BaZnInAt (R3m, no. 160)
functional: ML-r²SCAN+rVV10
estimated E_g: 0.00 eV